None of the values below was calculated or measured; each is a machine-learned estimate of what the named method would yield. Some random noise has been added.

With exchange and correlation described by ML-estimated HSE06, the binding energy (separated minus paired, all defects neutral) for the Be-on-La substitution with Sb occupying one Al site as its nearest neighbour in rhombohedral LaAlO3 is 4.5 eV.
The value we adopt for the ML-estimated HSE06 pair stabilization energy (energy saved by combining two neutral defects into a neutral complex) of an extra Mn atom between lattice sites and the Sc_Ge substitutional defect in adjacent positions in the GeO2 (P42/mnm) lattice is 3.81 eV.
For the pair binding energy for the As-on-Si substitution and P substituting for Si in adjacent positions in the SiGe (F-43m) lattice (remark: all defects neutral), the ML-estimated HSE06 value is 0.8 eV.
Checked the ML-estimated r2SCAN dopant segregation energy (positive if the dopant prefers the semiconductor interior to every interface site) for the Ti_i defect at the Si(110) face beneath a layer of PtSn (relaxed from COD 1539840) (remark: an idealized interface) and got about -2.01 eV.
Here the interfacial segregation energy (energy at the preferred interface site, taking the semiconductor interior as zero) for C substituting for Ge at the boundary between Ge(110) and a film of Zr5Ge3 (remark: an idealized interface) is given by ML-estimated r2SCAN as about -1.77 eV.
For La5Si3 (relaxed from COD 1531377) on Si(001) with the S-on-Si substitution at the interface (remark: an idealized interface), the solute segregation energy (energy with the dopant at its preferred interface site less that with it in the semiconductor) at the ML-estimated r2SCAN level of theory is -4.5 eV.
In ML-estimated HSE06, the pairwise binding energy associated with SiGe with Hf substituting for Ge sitting right next to an extra F atom between lattice sites (remark: all defects neutral) is 1.6 eV.
We report the ML-estimated HSE06 interstitial binding energy (relative to the existing neutral cluster and a distant neutral interstitial, positive if bound) for a single Hf interstitial held at a vacancy with four As on neighbouring lattice sites in germanium as about 2.11 eV.
ML-estimated HSE06 predicts the binding energy (separated minus paired, all defects neutral) for Li substituting for Zn with an interstitial Zr atom as its nearest neighbour in ZnO to be 4.3 eV.
We consider the N_i defect added to the vacancy-centred C4V cluster in Si (Fd-3m), for which the ML-estimated HSE06 attachment energy (one extra neutral interstitial joining a neutral cluster, positive if bound) is about 2.46 eV.
The entry for a single Fe interstitial at the amorphous Hf2La2O7/Si(001) interface (remark: an idealized interface; a learned potential made the glass) records the ML-estimated r2SCAN interfacial segregation energy as -0.20 eV.
